S/In0.3125Al0.6875As0.9375P0.0625 on ZnSe(001) | ML-HSE06 with spin–orbit coupling (remark: this method failed a lab check) | conduction band offset ΔE<sub>c</sub> (positive if lower in S): 0.39 eV
Y<sub>2</sub>Mo<sub>3</sub>Al<sub>2</sub> intermetallic in Cmcm | ML-DFT (r2SCAN) | unscreened plasma frequency: 2.65 eV
ordered SiSb<sub>0.5</sub>As<sub>1.5</sub> in Pbam | ML-r2SCAN+rVV10 | formation energy per atom: -0.07 eV atom⁻¹
Zr<sub>8</sub>Pt<sub>3</sub>Ag intermetallic in P4/mmm | ML-DFT (r2SCAN) | B<sub>0</sub>: 135 GPa
Mg<sub>5</sub>PdAg<sub>6</sub> intermetallic in Immm, (11-1) surface | ML-DFT (r2SCAN) | surface energy: 1.03 J/m²
Au<sub>5</sub>Sn/Ge(110) metal-semiconductor junction | ML-DFT (r2SCAN) | interfacial energy: 0.37 J/m²
amorphous Sn89W11 oxynitride with 29% N | ML-r2SCAN+rVV10 (remark: a learned potential made the glass) | E: 107 GPa
Re<sub>3</sub>Ta/amorphous HfO<sub>2</sub> gate stack | ML-DFT (r2SCAN) (remark: a learned potential made the glass) | unrelaxed W<sub>ad</sub>: 3.16 J/m²
CdMgGe<sub>2</sub>P<sub>4</sub> in I-4 | ML-hybrid DFT (HSE06) | predicted band gap: 2.04 eV
Ba<sub>6</sub>B<sub>41</sub>O<sub>13</sub> in C2 | ML-DFT (r2SCAN) | unscreened plasma frequency: 1.75 eV
silver magnesium gallium selenide (AgMgGaSe<sub>3</sub>) in Cm | ML-DFT (r2SCAN) | average lattice thermal conductivity κ<sub>L</sub> at 300 K without isotope scattering (Boltzmann transport equation, r2SCAN): 1.69 W m-1 K-1
YV3Cr8 in R3m | ML-DFT (r2SCAN) | predicted band gap: 0.00 eV
PdAuIn<sub>2</sub> intermetallic in Fm-3m | ML-DFT (r2SCAN) | modulus of rigidity (G): 15.7 GPa
Ag2InBSe4 in I-4 | ML-r2SCAN, averaged at 300 K, over all directions | ⟨m<sub>h</sub>*⟩: 0.84 m_e
beryllium zinc mercury sulfide (Be<sub>4</sub>Zn<sub>3</sub>Hg<sub>2</sub>S<sub>9</sub>) in Cmc2<sub>1</sub> | ML-DFT (r2SCAN) | ε<sub>elec</sub> from r2SCAN: 5.78
strontium gallium telluride (SrGa<sub>2</sub>Te<sub>4</sub>) in Cccm | ML-hybrid DFT (HSE06) | clamped-ion dielectric permittivity ε(∞): 7.70
Sr<sub>3</sub>OS<sub>2</sub> in P-3m1 | ML-r2SCAN and r2SCAN+rVV10 | low-frequency dielectric constant: 12.3
junction between PbTiO<sub>3</sub> and AgNbO<sub>3</sub>, coherently strained to (001)-oriented BiGaO<sub>3</sub> | an ML model of a dielectric-dependent hybrid with spin–orbit coupling (remark: this method failed a lab check) | conduction band offset ΔE<sub>c</sub> (positive if lower in PbTiO<sub>3</sub>): -0.50 eV
amorphous Al<sub>0.6</sub>Mg<sub>0.4</sub>O<sub>0.95</sub>N<sub>0.24</sub>/4H-SiC insulator-semiconductor interface | ML-r2SCAN with hybrid band edges (remark: a learned potential made the glass; this method failed a lab check) | conduction band offset ΔE<sub>c</sub> (positive if lower in 4H-SiC): 0.33 eV
Gd<sub>5</sub>ThTi<sub>4</sub>AlCo<sub>5</sub> in I-4 | ML-DFT (r2SCAN) | B<sub>0</sub>: 78 GPa
amorphous phosphorus aluminum silicon calcium oxide (P<sub>0.41</sub>Al<sub>0.28</sub>Si<sub>0.17</sub>Ca<sub>0.14</sub>O<sub>1.925</sub>) | ML-r2SCAN+rVV10 (remark: a learned potential made the glass) | E: 63 GPa
amorphous As30Ga7Te63 | an ML model of a learned potential | ρ<sub>mass</sub>: 5.42 g/cm³
SbAsS<sub>3</sub> in Pnma | ML-r2SCAN+rVV10 (remark: without LO-TO splitting) | top zone-centre optical mode: 358 cm⁻¹
Bi$_{2}$LaS$_{6}$Sc in Pnma | ML-hybrid DFT (HSE06) | predicted band gap: 2.14 eV
radium lutetium bismuth oxide (Ra<sub>2</sub>LuBiO<sub>6</sub>) in Fm-3m | ML-DFT (r2SCAN) | formation energy per atom: -2.62 eV atom⁻¹
Cd(0001) on top of bixbyite-type Y<sub>2</sub>O<sub>3</sub>(110) | ML-r2SCAN+rVV10 with HSE06 band edges | barrier height Φ<sub>Bn</sub>: 2.28 eV
amorphous Te-S-As (40 at.% S and 16 at.% As, balance Te) | ML-r2SCAN+rVV10 (remark: a learned potential made the glass) | mass density ρ<sub>m</sub>: 4.38 g/cm³
NaLiPdS2 in Cmc21 | ML-DFT (r2SCAN) | ε<sub>elec</sub> from r2SCAN: 6.74
calcium rhodium oxide (Ca<sub>3</sub>RhO<sub>7</sub>) in Cmcm, (110) surface | ML-DFT (r2SCAN) | E<sub>ads</sub>(Cl) from r2SCAN: -0.48 eV
amorphous B54La35Ta11 oxide | ML-r2SCAN+rVV10 (remark: a learned potential made the glass) | E: 69 GPa
Y<sub>6</sub>In<sub>5</sub> intermetallic in P6<sub>3</sub>/mmc, (10-11) surface | ML-RPBE | E<sub>ads</sub> of OH (RPBE): -2.37 eV
orthorhombic NiSi(111)/marcasite-type CuSe<sub>2</sub>(010) | ML-r2SCAN+rVV10 (remark: this method failed a lab check) | W<sub>sep</sub>: 1.86 J/m²